Crystal; Symmetry; Theory; Result
Ca3P4; Fdd2; ML-HSE; high-frequency relative permittivity 8.8
Cs6Ti2GeAs4P2; Cm; ML-r2SCAN and r2SCAN+rVV10; high-frequency relative permittivity 6.79
Be3Zn3B7AsP12; R3; ML-HSEsol; high-frequency relative permittivity 10.2
Ba7MgNb12I4O48; P2/m; ML-HSE; high-frequency relative permittivity 4.13
RbNaAsNO6; P-1; ML-HSE; high-frequency relative permittivity 2.24
K3Cu2HP4O14; P-1; ML-HSE; high-frequency relative permittivity 2.49
MgBaS2; P21/m; ML-r2SCAN and r2SCAN+rVV10; high-frequency relative permittivity 4.51
Tl4MnI6; Pbam; ML-HSE; high-frequency relative permittivity 5.57
BaAl4Se7; Pc; ML-r²SCAN; ε∞ (r2SCAN) 5.23
MnTeF6; R-3; ML-HSE; high-frequency relative permittivity 2.47
Cs2HgRu(CN)6; Fm-3m; ML-r²SCAN; ε∞ (r2SCAN) 2.86
NaLa2Cu3SnS6; P1; ML-r²SCAN; ε∞ (r2SCAN) 8.3
Ba4NiO6; R-3c; ML-r2SCAN and HSE06; high-frequency relative permittivity 4.71
Rb2Zn2Si2As5P2; P21/m; ML-HSE; high-frequency relative permittivity 7.45
K2NaLiMo6Se8; P-1; ML-r²SCAN; high-frequency relative permittivity 9.0
Sr2Ta2SnSe2O7; C2/c; ML-r²SCAN; high-frequency relative permittivity 5.06
ZnGaAlS4; I-4; ML-HSE; high-frequency relative permittivity 4.91
Pd(TeO4)2; C2/m; ML-r2SCAN and r2SCAN+rVV10; high-frequency relative permittivity 5.15
Co2Pd3O9; P-1; ML-r²SCAN; ε∞ (r2SCAN) 13.3
Na3AgH2O3; Pmn21; ML-r²SCAN; ε∞ (r2SCAN) 2.99
Hg3Be4Te7; C2; ML-HSE; high-frequency relative permittivity 8.5
Sr6N3IBr2; P-3m1; ML-r²SCAN; ε∞ (r2SCAN) 4.63
YCeTe3; Pnma; ML-r²SCAN; ε∞ (r2SCAN) 10.4
Sr2Ge3O8; Pna21; ML-r2SCAN+U and HSE06; high-frequency relative permittivity 2.81
KTlSn2Cl6; R3; ML-r²SCAN; ε∞ (r2SCAN) 3.55
LiScCdSe3; Cmcm; ML-r²SCAN; ε∞ (r2SCAN) 7.02
Mn3GeO8; P-1; ML-HSE06, on the structure from r2SCAN; ε∞ (HSE06) 6.61
Nb2Pd2InSb; I-42d; ML-HSE; high-frequency relative permittivity 22.7
Sr7Y8Cu8Se21S2; Cmcm; ML-HSE; high-frequency relative permittivity 6.59
Ba2ZrO4; I4/mmm; ML-r2SCANh; high-frequency relative permittivity 3.95
Sm2TeS2; Immm; ML-HSE; high-frequency relative permittivity 5.94
SrLaGaTiO6; R3; ML-HSE; high-frequency relative permittivity 4.56